ML estimates (not first-principles results)

| crystal | method | remark | unrelaxed Wad [J m-2] |
|---|---|---|---|
| Al3Sr on amorphous SiO2 | ML-r²SCAN | a learned potential made the glass | 1.61 |
| film of crystalline Zr3PtN4 on a-HfO2, interfacial oxygen 2 nm⁻² | ML-r²SCAN | a learned potential made the glass | 4.00 |
| film of crystalline NbZrRh2 on a-HfO2 | ML-r²SCAN | a learned potential made the glass | 3.36 |
| film of ZrW on a-ZrO2 | ML-r²SCAN | a learned potential made the glass | 3.84 |